Surrogate-model predictions

At the estimated HSE06 level, lithium substituting for hafnium next to a copper atom at an interstitial site in monoclinic HfO2 (space group P21/c) (remark: shallow levels aren't counted) shows a transition level for +2/+1 relative to the VBM of 0.74 eV.
According to ML-predicted HSE06, Ge in place of one Si atom beside Ga replacing a Si atom in 3C-SiC (space group F-43m) has a pair binding energy (Ga_Si(0) + Ge_Si(0) → Ga_Si–Ge_Si(0)) of -0.06 eV.